ML-DFT (r2SCAN) predicts that tetragonal LaCo2Zn9 (I4_1/amd) has a maximum plasma energy ħω_p of 2.50 eV.